Q: What does ML-r2SCAN give for the point defect V_N× in Ti₃₆N₄₃ (space group R3) (N-rich limit)?
A: The E_f is 1.12 eV.

Task: estimate the ML-r2SCAN result for the point defect V_Mo× in Pb₂RuMo₃O₁₂ (space group Pna2₁) (Mo-rich limit).
Answer: E_f 5.95 eV